Estimated by a model fitted to DFT

We ran ML-predicted r2SCAN+rVV10 on Fm-3m Pt (111) on top of Pnma Co2Si (001) and found that its work of separation is 4.36 J/m².

We ran ML-predicted r2SCAN+rVV10 on the interface between Ag (111) and MoC (10−11) (remark: this method has passed no lab check, and failed one on pairs that react) and found that its work of separation is 2.35 J/m².

We ran ML-predicted r2SCAN+rVV10 on Fm-3m KBr(110) on P21/m Bi2In4S9(001) and found that its work of separation is 0.37 J/m².

When I4/mmm SrGa4 (112) on top of Fm-3m Ir (110) is calculated with ML-predicted r2SCAN+rVV10, the work of separation is 3.76 J/m².

When P-6m2 ZrTe (11-20) on top of R-3m Bi4Se3 (0001) is calculated with ML-predicted r2SCAN+rVV10, the work of separation is 1.31 J/m².

When Pnma Na2S5 (110) on top of Fm-3m ThO2 (110) is calculated with ML-predicted r2SCAN+rVV10, the work of separation is 0.61 J/m².

When C2/c SrAl4O7 (001) on top of Pm-3m Ca3PN (110) is calculated with ML-predicted r2SCAN+rVV10, the work of separation is 1.51 J/m².

When I4/mmm TiAl3 (112) on top of C2/m NbTe2 (20-1) is calculated with ML-predicted r2SCAN+rVV10, the work of separation is 0.96 J/m².